Machine-learning estimates, not calculations

crystal & method & remark & W$_{sep}$ [J m-2] \\
\hline
P21212 Pd7Se4(110) on Pmmn RuB2(110) & ML-predicted r2SCAN+rVV10 & - & 2.7 \\
I4/mcm Zr2Si(001) on P4132 Mo3Al2C(100) & ML-predicted r2SCAN+rVV10 & - & 4.8 \\
orthorhombic Sr$_2$Sn (101) on orthorhombic GeS (100) & ML-predicted r2SCAN+rVV10 & - & 1 \\
Fm-3m Mg2Si(110) on Pnma YScO3(001) & ML-predicted r2SCAN+rVV10 & - & 1.6 \\
monoclinic Ta$_6$S (100) on tetragonal MoO$_2$ (100) & ML-predicted r2SCAN+rVV10 & - & 2.5 \\
orthorhombic Ca$_2$SnO$_4$ (010) on orthorhombic CaSc$_2$O$_4$ (100) & ML-predicted r2SCAN+rVV10 & - & 1.8 \\
orthorhombic Pd$_2$B (010) on hexagonal NbB$_2$ (0001) & ML-predicted r2SCAN+rVV10 & - & 4.4 \\
Fd-3m HfW2(111) on Cmc21 Ge2ON2(010) & ML-predicted r2SCAN+rVV10 & this method failed a lab check: work of separation & 4.3 \\
orthorhombic TiSi (001) on orthorhombic Rb$_2$PtS$_2$ (011) & ML-predicted r2SCAN+rVV10 & this method failed a lab check: work of separation & 0.7 \\
hexagonal Zr$_5$Si$_3$ (10$\bar{1}$0) on tetragonal CoPt (100) & ML-predicted r2SCAN+rVV10 & - & 4.7 \\
CuZn (110) coating on LaScO$_3$ (001) (orthorhombic perovskite type) & ML-predicted r2SCAN+rVV10 & this method failed a lab check: a work of adhesion's change between two substrates & 1.1 \\
I4/mcm Ta5Si3(110) on Pm-3m ScPt3(110) & ML-predicted r2SCAN+rVV10 & - & 4.8 \\
In (101) coating on Na$_2$O (111) (antifluorite type) & ML-predicted r2SCAN+rVV10 & this method failed a lab check: a work of adhesion's change between two substrates & 0.6 \\
hexagonal Mn$_5$Ge$_3$ (10$\bar{1}$0) on cubic PbSe (110) & ML-predicted r2SCAN+rVV10 & this method failed a lab check: work of separation & 1 \\
rock-salt GdSb (100) on cubic NbC (100) & ML-predicted r2SCAN+rVV10 & - & 1.7 \\
cubic LaCd (110) on rutile RuO$_2$ (101) & ML-predicted r2SCAN+rVV10 & - & 3.2 \\
tetragonal Ni$_3$P (100) on zinc-blende ZnTe (100) & ML-predicted r2SCAN+rVV10 & this method failed a lab check: work of separation & 1.4 \\
NaCl-type NdTe (100) on cubic FeNi$_3$ (100) & ML-predicted r2SCAN+rVV10 & - & 2.4 \\
orthorhombic RuB$_2$ (100) on bcc Na (110) & ML-predicted r2SCAN+rVV10 & - & 1.7 \\
B2 ErMg (111) on rhombohedral SrCN$_2$ (11$\bar{2}$0) & ML-predicted r2SCAN+rVV10 & this method failed a lab check: work of separation & 1.3 \\
tetragonal AlInAs$_2$ (100) [zincblende (110)] on cubic InSb (110) & ML-predicted r2SCAN+rVV10 & - & 0.6 \\
hexagonal WC (10$\bar{1}$0) on cubic LaNi$_2$ (110) & ML-predicted r2SCAN+rVV10 & - & 4 \\
chalcopyrite CaGeN$_2$ (110) on monoclinic GdNbO$_4$ (010) & ML-predicted r2SCAN+rVV10 & - & 1.3 \\
tetragonal Zr$_5$Te$_4$ (100) on cubic LaMg (110) & ML-predicted r2SCAN+rVV10 & - & 1.1 \\
bcc Mo (110) on α-Th (111) & ML-predicted r2SCAN+rVV10 & - & 3.6 \\
cubic Laves phase NdPt$_2$ (110) on cubic BaMoO$_3$ (110) & ML-predicted r2SCAN+rVV10 & - & 2.2 \\
CuPd (110) coating on LaPO$_4$ (010) (monazite type) & ML-predicted r2SCAN+rVV10 & this method failed a lab check: a work of adhesion's change between two substrates & 0.7 \\
monoclinic Cu$_2$GeS$_3$ (010) on cubic CsAu (110) & ML-predicted r2SCAN+rVV10 & - & 0.9 \\
FeB-type ZrGe (010) on hexagonal NbAu$_2$ (10$\bar{1}$1) & ML-predicted r2SCAN+rVV10 & - & 3 \\
cubic Fe$_4$N (111) on tetragonal Sr$_2$ZnN$_2$ (001) & ML-predicted r2SCAN+rVV10 & this method failed a lab check: work of separation & 1.7 \\
tetragonal CdSiAs$_2$ (101) on NaCl-type LiH (100) & ML-predicted r2SCAN+rVV10 & - & 0.3 \\
cubic LaB$_6$ (111) on rhombohedral B$_{13}$C$_2$ (0001) & ML-predicted r2SCAN+rVV10 & - & 3.6 \\